## Co (space group Fm-3m), dilute As solute
ML-r2SCAN results
enthalpy of dissolution of the solute from its elemental form: 0.03 eV

## Pt (space group Fm-3m), dilute V solute
ML-r2SCAN results
enthalpy of dissolution of the solute from its elemental form: -2.62 eV

## fcc Al, dilute limit of Ir doping
ML-r2SCAN results
enthalpy of dissolution of the solute from its elemental form: -2.21 eV

## face-centered cubic Ag, dilute limit of Bi doping
ML-r2SCAN results
enthalpy of dissolution of the solute from its elemental form: 0.58 eV

## Rh (space group Fm-3m), dilute Ga solute
ML-r2SCAN results
enthalpy of dissolution of the solute from its elemental form: -1.23 eV

## β-W, dilute limit of Rh doping
ML-r2SCAN results
enthalpy of dissolution of the solute from its elemental form: -0.01 eV

## Sn (space group I41/amd), dilute Cr solute
ML-r2SCAN results
enthalpy of dissolution of the solute from its elemental form: 0.97 eV